Estimated by a model fitted to DFT

According to surrogate HSE06, a single S atom replacing N paired with an interstitial Cr atom at nearest-neighbour distance in beta-Si3N4 (remark: shallow levels aren't counted) has a ε(-1/-2) above the valence band maximum of 5.25 eV.

According to ML-HSE06, Sc on the Zr sublattice paired with one Ba atom in place of a host Zr atom at nearest-neighbour distance in monoclinic ZrO2 (space group P21/c) has a fixed-charge binding energy (q = 0) of 0.92 eV.

According to ML-HSE06, S on As's site next to Sn on B's site in zinc-blende BAs has a Fermi-level-dependent binding energy at the valence band's top of -0.36 eV.

According to ML-estimated HSE06, a single F atom replacing O and a single Ni interstitial on neighbouring sites in sinoite (Si2N2O) has a binding energy (positive if they attract) (F_O(+1) + Ni_i(+1) → F_O–Ni_i(+2)) of -0.93 eV.

According to ML-HSE06, a vacancy of C next to interstitial K in 4H-SiC has a binding energy of the +3 complex of -0.19 eV.

At the ML-HSE06 level, the V_Zr defect as a nearest neighbour of the La-on-Zr substitution in zircon, ZrSiO4 (remark: shallow levels aren't counted) shows a E(+1/0) − E_VBM of 0.64 eV.

According to ML-estimated HSE06, the first-neighbour pair formed by substitutional Ti on the Ga site and Sn on the Ga sublattice in zinc-blende GaAs (remark: shallow levels aren't counted) has a E(+2/+1) − E_VBM of 0.41 eV.

At the ML-HSE06 level, substitutional I on the N sublattice diffusing with a N vacancy, q = +3 in GaN (space group P63mc) (wurtzite) shows a rate-limiting migration barrier of 4.16 eV.

According to ML-predicted HSE06, C on O's site next to Nb on La's site in rhombohedral LaAlO3 has an energy released by the reaction C_O(-2) + Nb_La(+1) → C_O–Nb_La(-1) of 1.41 eV.

According to ML-estimated HSE06, substitutional Ru on the Si site next to one Ga atom in place of a host Si atom in diamond cubic Si (space group Fd-3m) has a complex binding energy with E_F at the conduction band's bottom of 0.45 eV.

At the ML-HSE06 level, the first-neighbour pair formed by substitutional Ga on the Zn site and the Mn_Zn substitutional defect in InGaZnO4 (space group P2/m) (an ordered alloy) shows a binding energy of the pair in charge state +2 of -0.25 eV.

At the ML-predicted HSE06 level, Hf occupying one Si site as a nearest neighbour of Cr at an interstitial site in α-quartz SiO2 (remark: shallow levels aren't counted) shows a position of the 0/-1 level above the VBM of 6.93 eV.

At the estimated HSE06 level, Se_O + V_O complex [+2] in hexagonal La2O3 shows a long-range migration barrier of 1.69 eV.

According to ML-estimated HSE06, Mg on the Al site next to a Fe atom at an interstitial site in wurtzite AlN (remark: shallow levels aren't counted) has an energy of the +2/+1 transition below the conduction band bottom of 4.96 eV.

At the ML-predicted HSE06 level, the Sn_Zn-Ti_Zn pair in B4 ZnO shows a defect-pair binding energy for Sn_Zn(+1) + Ti_Zn(+1) → Sn_Zn–Ti_Zn(+2) of 0.05 eV.

At the estimated r2SCAN level, Be atom at an interstitial site, q = 0 in ZnSe (zinc-blende) shows an energy barrier for diffusion (excluding formation) of 0.73 eV.

According to ML-predicted HSE06, mobile interstitial Fe, q = 0 in Hf0.5Zr0.5O2 in hafnia's polar orthorhombic form, with Hf and Zr in alternate (001) planes has a migration barrier of 1.5 eV.

According to ML-HSE06, the nearest-neighbour configuration of C at an interstitial site and Zn substituting for Y in cubic Y2O3 (space group Ia-3) (remark: shallow levels aren't counted) has a +1/0 charge-state transition energy above the VBM of 3.28 eV.

According to surrogate HSE06, a single Nb atom replacing Al and the Co_i defect on neighbouring sites in θ-Al2O3 (remark: shallow levels aren't counted) has a +1/0 thermodynamic level (from VBM) of 5.19 eV.

According to estimated r2SCAN, Ti atom at an interstitial site with charge +2 in WSe2 (space group P63/mmc) (bulk 2H) has a long-range migration barrier of 1.58 eV.

According to surrogate HSE06, a F atom occupying a Te site paired with P in place of one Te atom in zinc-blende CdTe (remark: shallow levels aren't counted) has a CBM-referenced depth of ε(+2/0) of 1.5 eV.

At the surrogate HSE06 level, a nearest-neighbor pair of an extra, interstitial Fe atom and P at a Ge site in germanium shows a neutral-state association energy of 0.06 eV.

According to ML-estimated HSE06, the Cu_i-Sb_i pair in cubic GaSb has a charge-neutral pair binding energy of 0.74 eV.

According to surrogate HSE06, a F atom occupying an O site beside C substituting for Hf in polar orthorhombic HfO2 (remark: shallow levels aren't counted) has a +1/-1 level below the conduction band minimum of 1.91 eV.

According to ML-r2SCAN, substitutional W on the Zn sublattice diffusing with a Zn vacancy in the -2 charge state in zinc-blende ZnTe has a migration barrier of 1.6 eV.

At the ML-estimated r2SCAN level, Co on interstitial sites in charge state 0 in CaF2 (space group Fm-3m) (fluorite-type) shows a kinetic barrier to long-range diffusion of 0.75 eV.

According to surrogate r2SCAN, vacancy-mediated Au_N (V_N partner) in WC-type TaN has a migration enthalpy of 4.79 eV.

According to surrogate r2SCAN, In on the Pt site paired with a Pt vacancy in fcc Pt has a hopping barrier for long-range diffusion of 1.68 eV.

At the estimated HSE06 level, B on In's site next to interstitial In in zinc-blende InP shows a stabilization energy of the pair in B_In(0) + In_i(+3) → B_In–In_i(+3) of 0.73 eV.

According to ML-estimated HSE06, the As_Ge-Ca_Ge complex in rutile GeO2 (remark: shallow levels aren't counted) has a transition level above valence band (+1/0) of 0.62 eV.

According to ML-predicted r2SCAN, the Au interstitial, q = +3 in HfSiO4 (zircon-type) has a migration barrier of 0.98 eV.

At the estimated HSE06 level, a complex of the Nb-on-Ga substitution and Se substituting for P at nearest-neighbour separation in zinc-blende GaP (space group F-43m) shows a binding energy (positive if they attract) (Nb_Ga(0) + Se_P(+1) → Nb_Ga–Se_P(+1)) of 0.38 eV.